Predictions of a model fitted to DFT for possibly hypothetical materials (not first-principles results).

We ran an ML model of a learned potential on amorphous Si71Mg29 oxynitride with 18% N and found that its specific mass is 2.6 g/cm3.
We ran ML-r2SCAN with hybrid band edges on amorphous Si0.6Be0.4O1.6 on 3C-SiC (remark: a learned potential made the glass; this method failed a lab check) and found that its conduction-band edge of Si0.6Be0.4O1.6 above that of 3C-SiC is 3.7 eV.